Estimates from a network trained on simulations for possibly hypothetical materials (not calculations):

LaGa2Ni2 (I4/mmm) | ML-r²SCAN | plasma frequency 4.84 eV
P63mc PbI2(0001) [4H polytype]/Fd-3m ZnRh2O4(100) heterointerface | ML-r²SCAN+rVV10 with HSE06 band edges | valence band offset ΔEv (positive if lower in the substrate) -0.41 eV
P3121 BeF2(10-10)/P21/c As2Se3(010) heterointerface | ML-r²SCAN+rVV10 with HSE06 band edges | valence band offset ΔEv (positive if lower in the substrate) -5.97 eV
Mg2 O7 Ta2(021) surface (C2/m, No. 12), from the bulk band edges | ML-HSE | valence band maximum below the vacuum level 9.38 eV
Au1 Hf1 In1 O5 (P4212, No. 90) | ML-r²SCAN+rVV10 | mh* 3.9 mₑ
tin in tantalum at 700 K | ML-r²SCAN | segregation free energy at grain boundaries (ΔF_seg) -0.44 eV
Ge1 O3 Zn1(113) surface (Amm2, No. 38) | ML-r²SCAN | surface energy σ 0.84 J/m²
DyIrAs (P63mc) | ML-HSE (remark: 4f levels left out) | estimated bandgap 0.00 eV
Bi(0001) on Na2O(111) (antifluorite structure) | ML-r²SCAN+rVV10 (remark: this method failed a lab check) | interfacial cleavage energy 0.30 J/m²
Au1 Cu1 Zr1 (I4mm, No. 107), neutral missing Zr atom, under zirconium-rich conditions | ML-r²SCAN | energy of formation 1.86 eV
In1 S4 Ta1 (P2/c, No. 13), interchange of one In atom and one Ta atom, charge: 0 | ML-r²SCAN | close anti-site pair energy 1.02 eV
Ti4GaN2 (P63/mmc), (10-11) surface | ML-r²SCAN | work function φ 3.79 eV
melt-quenched amorphous germanium-arsenic-antimony-tellurium (30 at.% Ge, 17 at.% As, 5 at.% Sb and 48 at.% Te) | ML-r²SCAN+rVV10 (remark: a learned potential made the glass) | formation energy 0.07 eV/atom
Co1 Li1 S2 (P-3m1, No. 164), S-on-Li antisite, optimal growth conditions for forming the defect | ML-r²SCAN+rVV10 with HSE06 band edges (remark: further charges may be stable) | defect formation energy at mid-gap 2.08 eV
Ru5Se16 (Pmma) | ML-r²SCAN (remark: without LO-TO splitting) | top zone-centre optical mode 282 cm-1
junction between K0.5Na0.5Ta0.75Nb0.25O3 and SrZrO3, (001) orientation, at the in-plane lattice constant of SrTiO3 | an ML model of a dielectric-dependent hybrid + spin-orbit coupling (remark: this method failed a lab check) | conduction band offset ΔEc (positive if lower in the first layer) 2.01 eV
Co3 Gd3 Ni3 Rh2 (P42/mmc, No. 131) | ML-r²SCAN | estimated bandgap 0.00 eV
Be4 C7 Mo1 Ta6 (P-1, No. 2) | ML-r²SCAN | B0 270 GPa
Hf3 Sc5 (Pmm2, No. 25) | ML-r²SCAN | shear modulus 44.1 GPa
Mg(0001)/rutile-type MgF2(100) interface | ML-r²SCAN+rVV10 (remark: this method failed a lab check) | interfacial cleavage energy 0.32 J/m²
melt-quenched amorphous Al19.1Si18.4O56.9N5.6 | ML-HSE (remark: a learned potential made the glass) | estimated bandgap energy with band tails included 4.87 eV
Al3Si10P3 (Pmm2) | ML-r²SCAN+rVV10 | mh* 0.42 mₑ
K2 Mn3 Se4 (Ibam, No. 72) | ML-r²SCAN+rVV10 and HSE06 | electronic dielectric constant 4.62
melt-quenched amorphous La-Nb-O (cation ratio La:Nb = 55:45) | ML-r²SCAN+rVV10 (remark: a learned potential made the glass) | Young's modulus 77 GPa
Ca2ZnSb2O8 (C2/m) | ML-r²SCAN+rVV10 | estimated bandgap 2.79 eV
P63/mmc MoTe2(0001)/Fdd2 Sr3P4(110) heterointerface | ML-r²SCAN+rVV10 with HSE06 band edges | valence band offset ΔEv (positive if lower in the substrate) -0.34 eV
melt-quenched amorphous Nb-W-Te-Ti-O (cation ratio Nb:W:Te:Ti = 34:33:19:14) | ML-r²SCAN with HSE06's shift (remark: a learned potential made the glass; this method failed a lab check) | estimated Eg (Tauc) 3.87 eV
Lu5 O2 Se6 (Cmc21, No. 36) | ML-r²SCAN | shear modulus 27.4 GPa
two-layer Ga2SeTe | ML-r²SCAN+rVV10 (remark: this method failed a lab check) | reversible work of separation per unit interface area 0.242 J/m²
K1 Pa1 S1 Se2 (P4/mmm, No. 123) | ML-r²SCAN | ΔHf -1.63 eV/atom
Ir2 O7 V1(101) surface (P4/nmm, No. 129) | ML-r²SCAN+rVV10 | work function φ 6.42 eV
Cs2SbF7 (P21/c), (001) surface | ML-r²SCAN | valence band maximum below the vacuum level 8.22 eV